These calculated values have been blurred a little, so none is exact

Task: estimate the approximate HSE06 hybrid DFT result for the complex formed by a Si vacancy and B at the Si position (V(Si)–B(Si)) in beta-silicon carbide (remark: B_Si–v_Si can rearrange into a lower defect; v_Si can rearrange into a lower defect).
Answer: binding energy (positive if they attract) (B_Si(-1) + v_Si(-1) → B_Si–v_Si(-2)) -0.57 eV

Q: What does approximate HSE06 hybrid DFT give for the complex formed by W at the Hf position and Ga at the Hf position (W(Hf)–Ga(Hf)) in ordered Hf0.5Zr0.5O2 (Pc) (modeled as an ordered alloy) (remark: a level of Ga_Hf–W_Hf may be missing)?
A: The binding energy (positive if they attract) (Ga_Hf(0) + W_Hf(+2) → Ga_Hf–W_Hf(+2)) is 0.28 eV.

Q: What does approximate HSE06 hybrid DFT give for the complex formed by a B antisite on the N site and Al at the B position (B(N)–Al(B)) in hexagonal boron nitride (remark: some electrons of Al_B(-2) may be the host's own)?
A: The binding energy (positive if they attract) (Fermi level at the conduction band's bottom) is -0.33 eV.

Q: What does approximate HSE06 hybrid DFT give for the complex formed by C at the O position and C at the O position (C(O)–C(O)) in ferroelectric orthorhombic hafnium dioxide (remark: C_O–C_O(+4) may not be converged; a level of C_O–C_O may be missing)?
A: The binding energy (positive if they attract) (C_O(+2) + C_O(+2) → C_O–C_O(+4)) is 4.54 eV.

Q: What does approximate HSE06 hybrid DFT give for the complex formed by the O self-interstitial and Hf at the Al position (O(i)–Hf(Al)) in α-aluminium oxide (remark: the host may rearrange around O_i(+2))?
A: The binding energy (positive if they attract) (Fermi level at the valence band's top) is -0.08 eV.

Task: estimate the approximate HSE06 hybrid DFT result for the complex formed by Zn at the Ga position and Cd at the Ga position (Zn(Ga)–Cd(Ga)) in gallium(III) nitride (GaN).
Answer: binding energy (positive if they attract) (Cd_Ga(0) + Zn_Ga(0) → Cd_Ga–Zn_Ga(0)) 0.13 eV

Task: estimate the approximate HSE06 hybrid DFT result for the complex formed by P at a substitutional site and Ga at a substitutional site (P(Si)–Ga(Si)) in silicon (Si).
Answer: binding energy (positive if they attract) (between neutral defects) 1.6 eV

Q: What does approximate HSE06 hybrid DFT give for the complex formed by Si at the Ga position and Cd at the Ga position (Si(Ga)–Cd(Ga)) in gallium(III) phosphide (GaP)?
A: The binding energy (positive if they attract) (Fermi level at the conduction band's bottom) is 0.55 eV.

Q: What does approximate HSE06 hybrid DFT give for the complex formed by the Li interstitial and S at the O position (Li(i)–S(O)) in beta-gallia?
A: The binding energy (positive if they attract) (S_O(+2) + Li_i(+1) → S_O–Li_i(+3)) is -0.54 eV.

Task: estimate the approximate HSE06 hybrid DFT result for the complex formed by an O vacancy and a Zn antisite on the Ga site (V(O)–Zn(Ga)) in IGZO (InGaZnO4) (P2/m) (modeled as an ordered alloy).
Answer: binding energy (positive if they attract) (Fermi level at the conduction band's bottom) 0.14 eV

Q: What does approximate HSE06 hybrid DFT give for F on O's site next to interstitial H in alpha-quartz SiO2 (P3221)?
A: The binding energy (positive if they attract) (F_O(-1) + H_i(-1) → F_O–H_i(-2)) is -0.13 eV.

Q: What does approximate HSE06 hybrid DFT give for the complex formed by the Li interstitial and C at the As position (Li(i)–C(As)) in gallium(III) arsenide (GaAs)?
A: The binding energy (positive if they attract) (between neutral defects) is 1.36 eV.